| Formula | Theory | Unrelaxed work of separation W_sep [J m-2] |
|---|---|---|
| monolayer h-BN/Pt3Sn (111) interface | ML-r2SCAN+rVV10 | 0.4 |
| monolayer MoTe2/CoSi2 (111) interface | ML-r2SCAN+rVV10 | 0.4 |
| monolayer α-In2Se3 (tetrahedral In down) on Ti(10-11) | ML-r2SCAN+rVV10 | 6.3 |
| monolayer MoTe2 on TaC(100) | ML-r2SCAN+rVV10 | 0.8 |
| monolayer PbI2/Sn (101) interface | ML-r2SCAN+rVV10 | 0.2 |
| monolayer PdSe2/WSi2 (110) interface | ML-r2SCAN+rVV10 | 2.4 |
| monolayer PbI2/Ti3C2Cl2 interface | ML-r2SCAN+rVV10 | 0.2 |
| monolayer PdSe2/Ru (10-11) interface | ML-r2SCAN+rVV10 | 4.4 |
| monolayer HfSe2 on Au(111) | ML-r2SCAN+rVV10 | 0.6 |
| monolayer h-BN/PdBi2 interface | ML-r2SCAN+rVV10 | 0.3 |
| monolayer BiOCl on Pb(100) | ML-r2SCAN+rVV10 | 0.3 |
| monolayer MoSSe (Se side down)/RhTe2 interface | ML-r2SCAN+rVV10 | 0.3 |